Estimated by a model fitted to DFT

Ru(0001)/Ca2Si(001); ML-estimated r2SCAN+rVV10 (remark: this method failed a lab check: work of separation); work of separation: 2.5 J/m²
FePt(001)/BiInO3(100); ML-estimated r2SCAN+rVV10 (remark: this method failed a lab check: work of separation); work of separation: 2.5 J/m²
P63/mmc YCuO2(10-10) on I4/mmm Th2N2Te(101); ML-estimated r2SCAN+rVV10; work of separation: 1 J/m²
Mn2Au(001)/TmMg(100); ML-estimated r2SCAN+rVV10; work of separation: 2.8 J/m²
ZnO2H2(010)/rhombohedral Al2O3(0001); ML-estimated r2SCAN+rVV10; work of separation: 2.1 J/m²
Pm-3m MgAu(111) on Pnma TiB(101); ML-estimated r2SCAN+rVV10; work of separation: 3.2 J/m²
YNi2(110)/AlGaAs2(100) [zincblende (110)]; ML-estimated r2SCAN+rVV10 (remark: this method failed a lab check: work of separation); work of separation: 2.5 J/m²
Pnma HfSi(001) on P4/mmm NbIr(101); ML-estimated r2SCAN+rVV10; work of separation: 3.8 J/m²
Fm-3m LaS(100) on Pm-3m NbIr3(110); ML-estimated r2SCAN+rVV10; work of separation: 2.8 J/m²
P-3c1 Mg4Ta2O9(0001) on F-43m InAs(111)A; ML-estimated r2SCAN+rVV10; work of separation: 0.7 J/m²
Ti3Al(0001)/Ti2O(10-10); ML-estimated r2SCAN+rVV10; work of separation: 4.7 J/m²
Pd2Ge(11-21)/YF3(111); ML-estimated r2SCAN+rVV10 (remark: this method failed a lab check: work of separation); work of separation: 0.5 J/m²
Fe3Al(100)/TiNiSn(110); ML-estimated r2SCAN+rVV10 (remark: this method failed a lab check: work of separation); work of separation: 3.4 J/m²
Ca2Si(100)/HgCdTe2(001) [zincblende (100)]; ML-estimated r2SCAN+rVV10; work of separation: 1.3 J/m²
Al(111) on Sn-ended CaSnO3(010) (orthorhombic perovskite structure); ML-estimated r2SCAN+rVV10 (remark: this method failed a lab check: a work of adhesion's change between two substrates); work of separation: 2.4 J/m²
YMg(100)/Tc(0001); ML-estimated r2SCAN+rVV10; work of separation: 3.2 J/m²